Learned estimates of DFT results for possibly hypothetical materials:

Ti2Ni3Al in Fm-3m by ML-DFT-r2SCAN → incompressibility 175 GPa
tetragonal Ta₂Hf₇Si₄Ge in P4/mmm by ML-DFT-r2SCAN → predicted bandgap energy 0.00 eV
C12H10N2O5Cd in Cc by ML-DFT-HSE06 → predicted bandgap energy 4.23 eV
Os3Sc on amorphous SiO2 by ML-DFT-r2SCAN (remark: a learned potential made the glass; this method failed a lab check) → eWF 3.73 eV
Ti₃Sb–InGaP₂(001) interface by ML-DFT-r2SCAN → specific interfacial energy -0.61 J/m^2
Ba0.5Pb0.5TiO3/SrSnO3 on SrTiO3(001) by an ML model of a dielectric-dependent hybrid + spin-orbit coupling (remark: this method failed a lab check) → valence-band offset (Ba₀.₅Pb₀.₅TiO₃ minus SrSnO₃) 1.77 eV
tetragonal Be₄ZnO₅ in I-4 by ML-DFT-r2SCAN → r2SCAN high-frequency relative permittivity 3.19
amorphous Si41Bi37B22 oxide by ML-r²SCAN+rVV10 (remark: a learned potential made the glass) → formation energy E_f -2.29 eV atom⁻¹
triclinic GaB₃O₆ in P-1 by ML-DFT-r2SCAN → ε_∞ 2.69
trigonal Fe₂LiKF₈ in P-3m1 by ML-r²SCAN+U+rVV10 → effective mass of a hole (m*_h) 7.9 m₀
Al₃Ti in contact with HfSiO₄ by ML-DFT-r2SCAN (remark: a learned potential made the glass; this method failed a lab check) → eWF 3.90 eV
Al₀.₉Sc₀.₁O₁.₅/MoS₂ monolayer by ML-r²SCAN with hybrid band edges (remark: a learned potential made the glass; this method failed a lab check) → conduction-band offset (Al₀.₉Sc₀.₁O₁.₅ minus MoS₂) 2.35 eV
NbPt5Al in P4/mmm by ML-DFT-r2SCAN → ħω_p 2.79 eV
tetragonal SnCrPdO₆ in P4₂nm by ML-DFT-r2SCAN (remark: without LO-TO splitting) → maximum zone-center phonon frequency (no LO-TO splitting) 748 cm⁻¹
monoclinic MgTeO₄·H₂O in C2/c by ML-r²SCAN+U → incompressibility 64 GPa
cubic iridium in Fm-3m, dilute limit of P doping by ML-DFT-r2SCAN → solution energy relative to the elemental solute 1.24 eV
MnCo3Al2 in P-3m1 by ML-DFT-r2SCAN → E_f -0.39 eV atom⁻¹
Re₃Bi in contact with Al₂O₃ by ML-DFT-r2SCAN (remark: a learned potential made the glass; this method failed a lab check) → eWF 4.39 eV
hexagonal H₃₂C₂₁N₂O₁₀ in P6₃, H-site Si by ML-r²SCAN with HSE06 band edges (remark: further charges may be stable) → acceptor ionization energy (0/−) 3.58 eV
AlₓGa₁₋ₓN (x = 0.4375)/InₓAl₁₋ₓN (x = 0.125) heterojunction on a (0001) AlN substrate by ML-HSE06 + spin-orbit coupling (remark: this method failed a lab check) → conduction-band offset (In₀.₁₂₅Al₀.₈₇₅N minus Al₀.₄₃₇₅Ga₀.₅₆₂₅N) 0.02 eV
tetragonal GaIr₇As₂Te₂ in I4/mmm by ML-DFT-r2SCAN → E_f -0.19 eV atom⁻¹
Ti₀.₆Sb₀.₄O₂.₂/3C-SiC by ML-r²SCAN with hybrid band edges (remark: a learned potential made the glass; this method failed a lab check) → conduction-band offset (Ti₀.₆Sb₀.₄O₂.₂ minus 3C-SiC) 0.66 eV
monoclinic Cu₃B₂P₃O₁₅H₃ in Cc by ML-DFT-r2SCAN → shear modulus G 50 GPa
NaDyNiWO6 in P21 by ML-r²SCANh → static dielectric constant κ 15.6
tetragonal Sn₄AlTc in I4/mcm, (114) slab by ML-DFT-r2SCAN → surface energy 0.93 J/m^2
hexagonal Pd₂B₃ in P6₃/mmc, (10-10) slab by ML-DFT-r2SCAN → r²SCAN adsorption energy of NH₃ -1.22 eV
tetragonal MgH₂F₄ in P4₂/mbc by ML-DFT-HSE06 → predicted bandgap energy 9.99 eV
crystalline Tc₃Bi in contact with ZrO₂ by ML-DFT-r2SCAN (remark: a learned potential made the glass) → work of adhesion W_ad for rigid separation 0.79 J/m^2
amorphous Te₀.₅₆Ba₀.₄₁Sr₀.₀₃O₁.₅₆ by ML-r²SCAN+rVV10 (remark: a learned potential made the glass) → mass density 5.26 g/cm^3
RhSi–β-Ga₂O₃(001) interface by ML-r²SCAN with HSE06 band edges (remark: this method failed a lab check) → electron injection barrier 0.51 eV
SnO monolayer/Pd(110) by ML-r²SCAN+rVV10 with HSE06 band edges (remark: this method failed a lab check) → electron injection barrier 2.19 eV
orthorhombic Mn₃FeSc₂ in Pmm2 by ML-DFT-r2SCAN → resistivity ρ at 300 K 61 μΩ-cm